Estimated by a model fitted to DFT

R-3m RbNdS2(0001) on P21/m V2O5(001)
functional: ML-estimated r²SCAN+rVV10
interface separation energy: 0.61 J/m^2

hexagonal AuSn (10-10) on a hexagonal SrCuAs (0001) substrate
functional: ML-estimated r²SCAN+rVV10
remark: this method failed a lab check: work of separation
interface separation energy: 1.13 J/m^2

tetragonal MoSi2 (001) on a B2 TiTc (100) substrate
functional: ML-estimated r²SCAN+rVV10
interface separation energy: 6.6 J/m^2

tetragonal ZrH2 (101) on a hexagonal Co (10-11) substrate
functional: ML-estimated r²SCAN+rVV10
interface separation energy: 3.08 J/m^2

Fm-3m KCl(100) on P42/mnm MgH2(110)
functional: ML-estimated r²SCAN+rVV10
interface separation energy: 0.28 J/m^2

mullite-type Bi2Al4O9 (001) on a cubic AlAs (110) substrate
functional: ML-estimated r²SCAN+rVV10
interface separation energy: 0.47 J/m^2

orthorhombic Ir2Si (001) on a cubic Cu3NbS4 (110) substrate
functional: ML-estimated r²SCAN+rVV10
remark: this method failed a lab check: work of separation
interface separation energy: 1.87 J/m^2

tetragonal Zr2Ni (110) on a bcc Cs (110) substrate
functional: ML-estimated r²SCAN+rVV10
interface separation energy: 0.74 J/m^2

MgCO3 (10−14)–Ce (001) interface
functional: ML-estimated r²SCAN+rVV10
remark: this method failed a lab check: a work of adhesion's change between two substrates
work of interfacial separation per unit area: 0.64 J/m^2

orthorhombic NiSi (111) on a rutile RuO2 (110) substrate
functional: ML-estimated r²SCAN+rVV10
interface separation energy: 2.62 J/m^2

P63/mmc NiSb(10-10) on Fm-3m BaS(100)
functional: ML-estimated r²SCAN+rVV10
remark: this method failed a lab check: work of separation
interface separation energy: 0.42 J/m^2

body-centered tetragonal In (001) on a SnSe (010) (Cmcm) substrate
functional: ML-estimated r²SCAN+rVV10
remark: this method failed a lab check: work of separation
interface separation energy: 0.56 J/m^2

P63/mmc NiSb(0001) on Fm-3m Co2MnSi(111)
functional: ML-estimated r²SCAN+rVV10
interface separation energy: 4.87 J/m^2

hexagonal TaB2 (0001) on a bcc K (110) substrate
functional: ML-estimated r²SCAN+rVV10
interface separation energy: 1.45 J/m^2

PtCoO2 (01−12)–Re (0001) interface
functional: ML-estimated r²SCAN+rVV10
remark: this method has passed no lab check, and failed one on pairs that react
work of interfacial separation per unit area: 3.13 J/m^2

monoclinic CoGe (110) on a bcc Na (100) substrate
functional: ML-estimated r²SCAN+rVV10
interface separation energy: 1.5 J/m^2

tetragonal BaTiO3 (100) on a cubic CsPbBr3 (110) substrate
functional: ML-estimated r²SCAN+rVV10
interface separation energy: 0.3 J/m^2

rhombohedral Ba2NF (10-14) on a monoclinic Cu2GeSe3 (010) substrate
functional: ML-estimated r²SCAN+rVV10
interface separation energy: 1.19 J/m^2